Estimated by a model fitted to DFT

- Im-3m Nb(111) on Cmc21 Si2N2O(110): ML-predicted r2SCAN+rVV10 (remark: this method failed a lab check: work of separation) ideal work of separation (W_sep) 2.8 J/m²
- film of Cmcm Pd₃S(001) on Pnnm CuSe₂(101): ML-predicted r2SCAN+rVV10 ideal work of separation (W_sep) 1.71 J/m²
- film of Pm3̄m PdCu₃(111) on Fm3̄m NaI(100): ML-predicted r2SCAN+rVV10 (remark: this method failed a lab check: work of separation) ideal work of separation (W_sep) 0.65 J/m²
- film of I4/m Hf₅Te₄(110) on Fm3̄m MnS(100): ML-predicted r2SCAN+rVV10 (remark: this method failed a lab check: work of separation) ideal work of separation (W_sep) 0.98 J/m²
- film of P2₁3 RhSi(100) on I4/mmm In(001): ML-predicted r2SCAN+rVV10 ideal work of separation (W_sep) 1.8 J/m²
- film of R3̄ CaSnO₃(011̄2) on P2₁/m TiS₃(001): ML-predicted r2SCAN+rVV10 ideal work of separation (W_sep) 0.35 J/m²
- P63/mmc MnSb(10-10) on Pnma PbBi2S4(001): ML-predicted r2SCAN+rVV10 (remark: this method failed a lab check: work of separation) ideal work of separation (W_sep) 1.1 J/m²
- film of P4₂/mnm IrO₂(101) on P3̄m1 CaMg₂N₂(101̄1): ML-predicted r2SCAN+rVV10 (remark: this method failed a lab check: work of separation) ideal work of separation (W_sep) 2.2 J/m²
- I4/mcm Ta2Si(112) on Cmc21 MoP2(111): ML-predicted r2SCAN+rVV10 ideal work of separation (W_sep) 3.52 J/m²
- film of Fm3̄m NbC(100) on F4̄3m ZnTe(100): ML-predicted r2SCAN+rVV10 (remark: this method failed a lab check: work of separation) ideal work of separation (W_sep) 0.91 J/m²
- P-3m1 Co2AlSi2(0001) on Pm-3m ZrRh3(100): ML-predicted r2SCAN+rVV10 ideal work of separation (W_sep) 4.62 J/m²
- P6/mmm CoSn(0001) on Fm-3m CaTe(100): ML-predicted r2SCAN+rVV10 (remark: this method failed a lab check: work of separation) ideal work of separation (W_sep) 1.05 J/m²
- film of Fddd TiGe₂(010) on R3̄c Ni₃C(011̄2): ML-predicted r2SCAN+rVV10 ideal work of separation (W_sep) 3.58 J/m²
- film of F4̄3m SiC(100) on I4̄2d CdSnAs₂(100): ML-predicted r2SCAN+rVV10 ideal work of separation (W_sep) 3.33 J/m²
- Pnma CoB(110) on Immm Sr2PdO3(001): ML-predicted r2SCAN+rVV10 (remark: this method failed a lab check: work of separation) ideal work of separation (W_sep) 1.37 J/m²
- film of Pm3̄m NdCd(110) on P6₃/m LaBr₃(112̄0): ML-predicted r2SCAN+rVV10 (remark: this method failed a lab check: work of separation) ideal work of separation (W_sep) 0.57 J/m²
- film of Pnma LaYO₃(001) on Pnma PbBi₂S₄(001): ML-predicted r2SCAN+rVV10 ideal work of separation (W_sep) 0.77 J/m²
- film of Pm3̄m ScRh₃(111) on P2₁/c MoO₂(101̄): ML-predicted r2SCAN+rVV10 ideal work of separation (W_sep) 2.93 J/m²
- film of P6₃/mmc AlTi₄N₃(0001) on Pnma Pt₃Ge₂(100): ML-predicted r2SCAN+rVV10 ideal work of separation (W_sep) 4.8 J/m²
- Co(0001) on a ZrSi(111) substrate: ML-predicted r2SCAN+rVV10 (remark: this method has passed no lab check, and failed one on pairs that react) separation work 3.51 J/m²
- film of R3̄c LaCuO₃(011̄2) on Fm3̄m Pt(110): ML-predicted r2SCAN+rVV10 ideal work of separation (W_sep) 3 J/m²
- film of Pm3̄m TbZn(110) on Im3̄ IrAs₃(110): ML-predicted r2SCAN+rVV10 (remark: this method failed a lab check: work of separation) ideal work of separation (W_sep) 2.88 J/m²
- P21/c HfO2(11-1) on Fm-3m LuN(100): ML-predicted r2SCAN+rVV10 ideal work of separation (W_sep) 1.29 J/m²
- film of Pnma Cr₃C₂(001) on R3̄m LiCoO₂(101̄4): ML-predicted r2SCAN+rVV10 (remark: this method failed a lab check: work of separation) ideal work of separation (W_sep) 3.51 J/m²
- film of R3̄m Ge₄As₂Te₇(0001) on Fm3̄m TbN(100): ML-predicted r2SCAN+rVV10 ideal work of separation (W_sep) 0.52 J/m²
- film of P6₃/mmc AuSn(101̄0) on Pnma CaTiO₃(010): ML-predicted r2SCAN+rVV10 (remark: this method failed a lab check: work of separation) ideal work of separation (W_sep) 0.64 J/m²
- film of P6₃/mmc Ru(0001) on P6₃/mmc Ta₄AlC₃(0001): ML-predicted r2SCAN+rVV10 ideal work of separation (W_sep) 5.8 J/m²
- W(110) on a C49-type TiSi₂(111) substrate: ML-predicted r2SCAN+rVV10 (remark: this method has passed no lab check, and failed one on pairs that react) separation work 4.28 J/m²
- film of Cmc2₁ MoP₂(010) on P3̄1m CaSb₂O₆(112̄0): ML-predicted r2SCAN+rVV10 (remark: this method failed a lab check: work of separation) ideal work of separation (W_sep) 2.42 J/m²
- Pm-3m YZn(110) on I-42d MgGeAs2(110): ML-predicted r2SCAN+rVV10 (remark: this method failed a lab check: work of separation) ideal work of separation (W_sep) 1.98 J/m²
- film of Pnma IrGe(011) on Fm3̄m La(110): ML-predicted r2SCAN+rVV10 ideal work of separation (W_sep) 3.46 J/m²
- film of Pnma Sb₂S₃(100) on Fm3̄m K₂SiF₆(110): ML-predicted r2SCAN+rVV10 ideal work of separation (W_sep) 0.17 J/m²